formula & symmetry & case & functional & remark & result \\
\hline
MoN$_{2}$ & P6$_{3}$/mmc & - & ML-r2SCAN+D4 & - & estimated electronic band gap 1.06 eV \\
Tb$_{14}$Pb$_{3}$Se$_{24}$ & C2 & - & ML-r2SCAN+rVV10 & - & static dielectric constant ε$_{0}$ 29.0 \\
Fe$_{2}$Sr$_{2}$OSe$_{2}$F$_{2}$ & I4/mmm & T = 300 K & ML-r2SCAN & - & phonon thermal conductivity of the isotopically pure crystal 3.19 W/(m·K) \\
InCa$_{3}$As$_{3}$ & Pnma & - & ML-r2SCAN & - & rigidity modulus 29.2 GPa \\
GaAs(100)/BaHCl(001), fit 3 & - & - & ML-r2SCAN+rVV10 with HSE06 band edges & - & valence band lineup (GaAs measured from BaHCl) 2.07 eV \\
CuPd$_{4}$La & P4$_{2}$/nnm & - & ML-r2SCAN & - & ħω_p 3.69 eV \\
amorphous Pd45Mg29Si26 oxide & - & - & ML-HSE06 & a learned potential made the glass & estimated bandgap with tail states 3.84 eV \\
VIr$_{3}$(111)/hexagonal CdSe(11-20) & - & - & ML-r2SCAN+rVV10 & this method failed a lab check & interfacial work of separation 1.82 J/m^2 \\